{"formula": "(001)-oriented tetragonal Ag₂MgSnS₄ surface", "sg": "#111", "xc": "an ML model of the study of adsorption in HSE06+D4 (starting from r2SCAN+rVV10's structures)", "adsorption energy ΔE_O calculated with HSE06+D4 [eV]": 2.19}
{"formula": "(101̄4)-oriented rhombohedral ordered Hf₀.₅Ti₀.₅N surface", "sg": "#166", "xc": "ML-RPBE", "DFT (RPBE) adsorption energy for O* [eV]": -0.84}
{"formula": "(201)-oriented monoclinic Ca₁₇CoP₂N₁₁ surface", "sg": "#12", "xc": "an ML model of the study of adsorption in HSE06+D4 (starting from r2SCAN+rVV10's structures)", "adsorption energy ΔE_S calculated with HSE06+D4 [eV]": -2.46}
{"formula": "(001)-oriented tetragonal Ni₂₉Al₅N₅ surface", "sg": "#99", "xc": "ML-RPBE", "DFT (RPBE) adsorption energy for N* [eV]": 0.19}
{"formula": "(110)-oriented cubic Ni₃Ge surface", "sg": "#221", "xc": "an ML model of the study of adsorption in HSE06 (starting from r2SCAN's structures)", "E_ads(S) from HSE06 [eV]": -2.13}
{"formula": "(0001)-oriented hexagonal PtAg₃ surface", "sg": "#194", "xc": "an ML model of the study of adsorption in HSE06 (starting from r2SCAN's structures)", "E_ads(O) from HSE06 [eV]": 2.20}
{"formula": "(110)-oriented cubic Ni₂NbSi surface", "sg": "#225", "xc": "an ML model of the study of adsorption in HSE06 (starting from r2SCAN's structures)", "E_ads(F) from HSE06 [eV]": -1.55}
{"formula": "(110)-oriented cubic ordered RuGa₀.₅Al₀.₅ surface", "sg": "#225", "xc": "ML-RPBE", "DFT (RPBE) adsorption energy for H* [eV]": -0.51}
{"formula": "(001)-oriented orthorhombic TaIr₃O₈ surface", "sg": "#71", "xc": "ML-RPBE", "DFT (RPBE) adsorption energy for O* [eV]": 1.14}
{"formula": "(112̄0)-oriented hexagonal Tb₆MnBi₂ surface", "sg": "#189", "xc": "ML-RPBE", "energy of adsorption of CH₃ (GGA-RPBE) [eV]": 0.01}
{"formula": "(104)-oriented monoclinic TiIr₆In₅ surface", "sg": "#10", "xc": "ML-RPBE", "DFT (RPBE) adsorption energy for H* [eV]": -0.58}
{"formula": "(110)-oriented tetragonal YMgRh₂ surface", "sg": "#123", "xc": "an ML model of the study of adsorption in HSE06 (starting from r2SCAN's structures)", "E_ads(H) from HSE06 [eV]": -1.11}
{"formula": "(0001)-oriented hexagonal Sc₃N surface", "sg": "#182", "xc": "ML-r2SCAN", "E_ads(O) from r2SCAN [eV]": -3.88}
{"formula": "(213̄1)-oriented hexagonal Dy₂ZnIr₂Pd surface", "sg": "#189", "xc": "ML-RPBE", "energy of adsorption of OH (GGA-RPBE) [eV]": -1.22}
{"formula": "(221)-oriented cubic V₆IrGe surface", "sg": "#200", "xc": "ML-RPBE", "DFT (RPBE) adsorption energy for C* [eV]": 0.67}
{"formula": "(112̄3)-oriented rhombohedral BeP₃C₄ surface", "sg": "#166", "xc": "ML-RPBE", "DFT (RPBE) adsorption energy for H* [eV]": -0.92}
{"formula": "Pd4Cu3Si", "sg": "I4/mmm", "case": "(105) surface", "xc": "ML-BEEF-vdW, on RPBE's structures", "N adsorption energy (BEEF-vdW) [eV]": 0.88}
{"formula": "(210)-oriented cubic Pd₇Tl surface", "sg": "#225", "xc": "ML-RPBE", "DFT (RPBE) adsorption energy for O* [eV]": 1.32}
{"formula": "(0001)-oriented trigonal Cs₂Pd₉Au₄Ag₂Te₃₀ surface", "sg": "#162", "xc": "ML-RPBE", "energy of adsorption of CO (GGA-RPBE) [eV]": -0.10}
{"formula": "Ta2Mo5W4", "sg": "I-42m", "case": "(001) surface", "xc": "ML-RPBE", "energy of adsorption of OH (GGA-RPBE) [eV]": -1.26}
{"formula": "(120)-oriented orthorhombic CdAsO₃ surface", "sg": "#62", "xc": "ML-r2SCAN", "r²SCAN adsorption energy of CH₃ [eV]": 0.96}
{"formula": "(112)-oriented tetragonal LaRh₂Ga₂ surface", "sg": "#129", "xc": "an ML model of the study of adsorption in HSE06 (starting from r2SCAN's structures)", "E_ads(S) from HSE06 [eV]": -1.96}
{"formula": "(211)-oriented cubic Co₂₄Ni₆Sn₂Ir₃S₃₂ surface", "sg": "#225", "xc": "ML-r2SCAN", "r²SCAN adsorption energy of OOH [eV]": 3.16}
{"formula": "(100)-oriented cubic Dy₅S₈ surface", "sg": "#216", "xc": "ML-RPBE", "DFT (RPBE) adsorption energy for H* [eV]": -0.76}
{"formula": "(010)-oriented orthorhombic CsHf₂N₃ surface", "sg": "#36", "xc": "an ML model of the study of adsorption in HSE06+D4 (starting from r2SCAN's structures)", "adsorption energy ΔE_H calculated with HSE06+D4 [eV]": -0.52}
{"formula": "La2GeTe", "sg": "I-42d", "case": "(110) surface", "xc": "an ML model of the study of adsorption in HSE06 (starting from r2SCAN+rVV10's structures)", "E_ads(S) from HSE06 [eV]": -2.15}
{"formula": "(001)-oriented monoclinic Ti₃MnGe₂W₄C₄ surface", "sg": "#8", "xc": "ML-RPBE", "DFT (RPBE) adsorption energy for O* [eV]": -0.17}
{"formula": "(110)-oriented pyrochlore Gd₂Pt₂O₇ surface", "xc": "an ML model of the study of adsorption in HSE06 (starting from r2SCAN's structures)", "E_ads(H) from HSE06 [eV]": -2.00}
{"formula": "(110)-oriented tetragonal LaZn₃Si surface", "sg": "#107", "xc": "ML-RPBE", "DFT (RPBE) adsorption energy for H* [eV]": -0.23}
{"formula": "(103)-oriented tetragonal BaFe₂AsP surface", "sg": "#107", "xc": "ML-RPBE", "DFT (RPBE) adsorption energy for H* [eV]": 0.06}
{"formula": "Ca6PtAs2", "sg": "P-62m", "case": "(10-11) surface", "xc": "ML-RPBE", "DFT (RPBE) adsorption energy for N* [eV]": -0.86}
{"formula": "(101̄0)-oriented hexagonal ThSr surface", "sg": "#194", "xc": "ML-r2SCAN", "E_ads(H) from r2SCAN [eV]": -0.79}